Surrogate-model predictions

alpha-Al2O3, pair made of As incorporated on the Al sublattice and N incorporated on the O sublattice
functional: surrogate HSE06
remark: shallow levels aren't counted
transition level above valence band (+1/0): 4.66 eV

ZrHfO4 (space group Pc, no. 7), pair made of C incorporated on the O sublattice and Mn incorporated on the Hf sublattice, ordered alloy
functional: estimated HSE06
remark: shallow levels aren't counted
transition level above valence band (-4/-5): 5.12 eV

2H-WSe2 (space group P63/mmc), B on W's site next to Nb on W's site
functional: surrogate HSE06
remark: shallow levels aren't counted
transition level above valence band (0/-1): 0.21 eV

α-quartz SiO2 (space group P3221), Ga on Si's site next to Sc on Si's site
functional: ML-estimated HSE06
remark: shallow levels aren't counted
transition level above valence band (+1/0): 0.53 eV